Rough figures, taken from calculations and perturbed at random.

Evaluating the conduction-band edge of HfGeTe₄ above that of SnS for Cmc21 HfGeTe4(010) on Pnma SnS(100) with approximate r2SCAN+rVV10 with HSE06 band edges gives about -0.8 eV.
Next is AlGaN₂(0001) with a LaIr₂ overlayer (remark: this method failed its lab check), where approximate r2SCAN with HSE06 band edges puts the n-type barrier height at about -0.56 eV.
We consider a NaBr(100)/Sm₂O₂S(01-11) heterostructure (remark: 4f levels left out), for which the approximate r2SCAN+rVV10 with HSE06 band edges valence-band edge of NaBr above that of Sm₂O₂S is about -1.12 eV.
Next is the copper-carbon pair (Cuᵢ–C_O) in α-quartz SiO₂ (P3₂21), where approximate PBE0 puts the (0/-1) thermodynamic transition level above the valence band edge at about 5.9 eV.
The approximate HSE06 bulk-to-interface segregation energy ΔE_seg (GaAs bulk reference) for the B-on-Al or B-on-Ga substitutional defect at the interface of Al₀.₂₅Ga₀.₇₅As on (001) GaAs (1.56 × 10¹⁴ atoms per square centimeter) is -0.04 eV.
Question: For the fluorine-lanthanum pair (Fᵢ–La_Hf) in monoclinic HfO₂ (remark: the host may rearrange around La_Hf–F_i(+1); a lower state of La_Hf–F_i(+1) may be missing; the host may rearrange around La_Hf–F_i(0)), what is the (+1/0) thermodynamic transition level above the valence band edge in approximate HSE06? Answer: 0.7 eV.
With exchange and correlation described by approximate r²SCAN, the (0/-2) thermodynamic transition level above the valence band edge for the fluorine-fluorine pair (FO–FO) in wurtzite BeO is 7.82 eV.
System: Ga for Ge in plane 2 (site 3, with 2 Ge and 2 Si as neighbours) at a contact of amorphous Ti0.33(Si,Ge)0.67 on Si0.5Ge0.5, sample 2; functional: approximate HSE06 + spin-orbit coupling; change in electron barrier height (ΔΦB,n): about 0.19 eV.
The value we adopt for the approximate HSE06 metastable (0/-1) thermodynamic transition level below the conduction band edge of the oxygen-zirconium pair (Oᵢ–Zr_Y) in cubic Y₂O₃ is about 4.0 eV.
For a system consisting of Cm AlGa3N4(010) [wurtzite (11-20)] on C2221 Y3TaO7(010), the approximate r2SCAN+rVV10 W_sep is 1.5 J/m².
Property: p-type barrier height; system: a film of Mo₂C(010) on Ag₄SiO₄(110) (remark: this method failed a lab check: a barrier's change between two metals on one substrate); approximate r2SCAN+rVV10 with HSE06 band edges value: about 1.6 eV.
System: HfSeS on MoSe2 (remark: this method failed a lab check: barrier for holes); functional: approximate r2SCAN+rVV10 with HSE06 band edges; valence-band edge of MoSe₂ above that of HfSeS: 0.64 eV.
We consider C on Si's site next to Ti on Si's site in β-Si3N4 (P63/m), for which the approximate HSE06 E_bind (neutral defects, > 0 is attractive) is 0.51 eV.
Q: What is the approximate HSE06 valence-band edge of Al₀.₅Ga₀.₅As above that of GaAs for the Al₀.₅Ga₀.₅As/GaAs(001) heterojunction? A: -0.2 eV.
The approximate HSE06 metastable (-1/-2) thermodynamic transition level below the conduction band edge for Ca on Al's site next to interstitial H in wurtzite AlN (P63mc) is 2.7 eV.
Applied to the 2D heterostructure In2Se3-oct/Bi₂Te₂S, approximate r2SCAN+rVV10 with HSE06 band edges gives the conduction-band edge of In₂Se₃-oct above that of Bi₂Te₂S as about -0.34 eV.
System: C for Ge in plane 2 (site 2, with 4 Ge as neighbours) at a contact of amorphous Ti0.50Ge0.50 on Ge, sample 1; functional: approximate r2SCAN (VASP, relaxed); E_seg relative to the bulk: -0.01 eV.
When Ba on Hf's site next to C on O's site in monoclinic HfO2 (P21/c) (remark: the host may rearrange around Ba_Hf–C_O(+6); Ba_Hf–C_O(+6) may not be converged; the host may rearrange around Ba_Hf(0); the host may rearrange around C_O(+6); C_O(+6) may not be converged) is treated with approximate HSE06, the E_bind (Ba_Hf⁰ + C_O⁺⁶ → (Ba_Hf-C_O)⁺⁶, > 0 is attractive) is 2.26 eV.
